F-43m BAs(111)A on P-3m1 SrMg2N2(0001) was studied in ML-r²SCAN+rVV10 (remark: this method failed a lab check), where its work of separation (WoS) equals 2.04 J/m².

Within ML-r²SCAN+rVV10, a Fd$\bar{3}$m SrPd$_2$(110)/Cmcm chromium monoboride (010) junction (remark: this method failed a lab check) is found to have a work of separation (WoS) of 3.17 J/m².

Within ML-r²SCAN+rVV10, a P4$_2$/mnm magnesium hydride (100)/R$\bar{3}$ barium hexafluorostannate (11$\bar{2}$0) junction (remark: this method failed a lab check) is found to have a work of separation (WoS) of 0.76 J/m².

Within ML-r²SCAN+rVV10, a P$\bar{3}$m1 AgScSe$_2$(10$\bar{1}$2)/I4/m Ti$_5$Te$_4$(110) junction (remark: this method failed a lab check) is found to have a work of separation (WoS) of 0.74 J/m².

Within ML-r²SCAN+rVV10, I-4 ZnAl2Se4(100) on P4/nmm BaHBr(001), fit 2 (remark: this method failed a lab check) is found to have a work of separation (WoS) of 0.13 J/m².

Within ML-r²SCAN+rVV10, a P6$_3$/mmc holmium(0001)/P$\bar{6}$m2 tantalum nitride (10$\bar{1}$0) junction (remark: this method failed a lab check) is found to have a work of separation (WoS) of 3.44 J/m².

Within ML-r²SCAN+rVV10, a P6/mmm tantalum diboride (0001)/R$\bar{3}$ barium hexafluorostannate (10$\bar{1}$0) junction (remark: this method failed a lab check) is found to have a work of separation (WoS) of 1.92 J/m².

Within ML-r²SCAN+rVV10, a P2$_1$/c lanthanum disilicate (011)/Fm$\bar{3}$m lithium oxide (111) junction (remark: this method failed a lab check) is found to have a work of separation (WoS) of 1.03 J/m².

Cmce Bi2TeO6(110) on Fm-3m Co(100) was studied in ML-r²SCAN+rVV10 (remark: this method failed a lab check), where its work of separation (WoS) equals 2.22 J/m².

F-43m ZnTe(110) on F-43m SiC(100), fit 2 was studied in ML-r²SCAN+rVV10 (remark: this method failed a lab check), where its work of separation (WoS) equals 2.28 J/m².

a Pm$\bar{3}$m PdCu$_3$(100)/P6$_3$/mmc molybdenum ditelluride (0001) junction was studied in ML-r²SCAN+rVV10 (remark: this method failed a lab check), where its work of separation (WoS) equals 1.25 J/m².

Within ML-r²SCAN+rVV10, Fd-3m YRh2(111) on I4/mmm MoSi2(001) (remark: this method failed a lab check) is found to have a work of separation (WoS) of 3.99 J/m².

an Im$\bar{3}$m tantalum(100)/I$\bar{4}$2d CuBSe$_2$(101) junction was studied in ML-r²SCAN+rVV10 (remark: this method failed a lab check), where its work of separation (WoS) equals 2.94 J/m².

a Pnma iridium monosilicide (011)/F$\bar{4}$3m silicon carbide (110) junction was studied in ML-r²SCAN+rVV10 (remark: this method failed a lab check), where its work of separation (WoS) equals 3.02 J/m².

a Pm$\bar{3}$m HfRu(111)/P6$_3$/mmc lanthanum(0001) junction was studied in ML-r²SCAN+rVV10 (remark: this method failed a lab check), where its work of separation (WoS) equals 3.60 J/m².

Within ML-r²SCAN+rVV10, an Ia$\bar{3}$ praseodymium(III) oxide (110)/P$\bar{4}$2$_1$m AgYTe$_2$(100) junction, coincidence cell 2 (remark: this method failed a lab check) is found to have a work of separation (WoS) of 0.71 J/m².

Cmce P(010) on P2/c ScNbO4(010) was studied in ML-r²SCAN+rVV10 (remark: this method failed a lab check), where its work of separation (WoS) equals 0.39 J/m².

Within ML-r²SCAN+rVV10, P42/mnm IrO2(110) on P63mc ZnO(10-10) (remark: this method failed a lab check) is found to have a work of separation (WoS) of 1.58 J/m².

Within ML-r²SCAN+rVV10, a P4/nmm lanthanum oxybromide (001)/Fm$\bar{3}$m calcium oxide (100) junction (remark: this method failed a lab check) is found to have a work of separation (WoS) of 0.29 J/m².

Within ML-r²SCAN+rVV10, Cmcm ScGe2(010) on Pbam Bi2Al4O9(010) (remark: this method failed a lab check) is found to have a work of separation (WoS) of 1.42 J/m².

an Immm Nb$_3$B$_4$(001)/Pm$\bar{3}$m barium stannate (100) junction was studied in ML-r²SCAN+rVV10 (remark: this method failed a lab check), where its work of separation (WoS) equals 3.44 J/m².

Within ML-r²SCAN+rVV10, a R$\bar{3}$ MgPdF$_6$(0001)/Fm$\bar{3}$m strontium oxide (100) junction (remark: this method failed a lab check) is found to have a work of separation (WoS) of 1.18 J/m².

Within ML-r²SCAN+rVV10, a P6$_3$/mmc InGaO$_3$(0001)/Fm$\bar{3}$m iridium(111) junction, coincidence cell 2 (remark: this method failed a lab check) is found to have a work of separation (WoS) of 1.76 J/m².

a Pn$\bar{3}$m SiC$_2$N$_4$(110)/I$\bar{4}$2m Zr$_3$GeO$_8$(101) junction was studied in ML-r²SCAN+rVV10 (remark: this method failed a lab check), where its work of separation (WoS) equals 0.83 J/m².